These notes report only estimates from a machine-learned model of what the named methods would give, not calculations or measurements. Some random noise has been added.

System: TiN(001) deposited over 2.1e14 Ti atoms per square centimetre on rhombohedral trifluoride-type AlF3(01-12) (remark: this method failed a lab check: a work of adhesion's change between two substrates); functional: estimated r2SCAN+rVV10; relaxed adhesion energy (work per area to split the interface, minimized over which surface keeps the impurity): 0.8 J/m2.
Within the estimated r2SCAN approximation, the separation energy per unit area (after relaxation, impurity kept on the side that minimizes the energy) for the Ti(0001)-on-TiB(210) (FeB structure) interface carrying N at an areal density of 5.1 nm^-2 (remark: not checked against measurements) takes the value 3.8 J/m².
For the film-substrate work of separation (including relaxation, with the impurity remaining on the surface where it is more stable) of an interface holding P at a dose of 6.3e14 cm^-2 between NiAl(110) and MoB(110) (α-MoB structure) (remark: not checked against measurements), estimated r2SCAN yields 1.6 J/m2.
If you need the work of separation (relaxed, with the impurity staying on whichever surface gives the lower energy) for the Pt(001)/SiO2(101) (α-cristobalite structure) interface with an amount of F equivalent to 0.58 ML (remark: not checked against measurements), estimated r2SCAN gives 0.0 J/m2.
As for Ir(111) on Al2O3(01-12) (corundum structure) with 2.1e14 atoms/cm² of O between them (remark: not checked against measurements), the relaxed work of separation (impurity left on the energetically preferred surface) with estimated r2SCAN comes out at 0.6 J/m².
The short answer is that the estimated r2SCAN work of separation after relaxation for Mg(0001) in contact with CrB-type YSi(010) across an interface containing B at 3.1 atoms per nm² (remark: not checked against measurements) is about 1.7 J/m2.
The estimated r2SCAN+rVV10 number for the interfacial work of separation of the Nb(110)/polar orthorhombic hafnia-type ZrO2(100) interface with 2.6e14 atoms/cm² of Mn (remark: this method failed a lab check: a work of adhesion's change between two substrates) is 2.4 J/m².
The estimated r2SCAN functional places the relaxed separation work (lower of the values for leaving the impurity on the film or on the substrate) for an interface holding 0.44 ML of C between Rh(001) and spinel-type ZnAl2O4(001) (remark: not checked against measurements) at 0.7 J/m².
The predicted film-substrate work of separation (including relaxation, with the impurity remaining on the surface where it is more stable) for Sb(0001) on Si-ended W5Si3(110) (W5Si3 structure) with 1.3e15 O atoms per square centimetre trapped beneath the film (remark: not checked against measurements), using estimated r2SCAN, is 0.0 J/m2.
Estimated r2SCAN+rVV10 predicts the impurity-modified work of separation for Cd(0001) on B-ended NbB2(0001) (aluminium diboride structure) with 1 ML of Cl between them (remark: this method has passed no lab check, and failed one on pairs that react) to be about 0.5 J/m2.
If estimated r2SCAN+rVV10 is used for Na(110) on bixbyite-type Sc2O3(110) with N at 11.0 atoms per nm² between them (remark: this method failed a lab check: a work of adhesion's change between two substrates), the resulting interfacial work of separation (both surfaces relaxed, impurity retained by the one that binds it more strongly) is 1.0 J/m².
